Neither calculated nor measured, every value below is a machine-learned model's estimate of what the named method would find. Some random noise has been added.

The short answer is that the ML-estimated r2SCAN bulk-to-interface transfer energy (dopant energy at the best interface site minus that in the semiconductor) for one Ag atom in an interstitial position at the Si(110) face beneath a layer of NiSi2 (remark: an idealized interface) is -1.3 eV.
For a single B atom replacing Ge at the Ge(110) face beneath a layer of Rh (remark: an idealized interface), we find the ML-estimated r2SCAN interfacial segregation energy to be about -0.8 eV.
Result for one Al atom in place of a host Si atom at an interface site in the TiAl2/Si(111) stack (remark: an idealized interface), ML-estimated r2SCAN level, segregation energy per dopant atom: about -1.8 eV.
Going by ML-estimated r2SCAN, the minimum segregation energy (interface minus semiconductor interior, at the most favourable site) for one Fe atom in an interstitial position sitting between the Hf4CuSi4 film and the Si(110) surface (remark: an idealized interface) should be -2.44 eV.
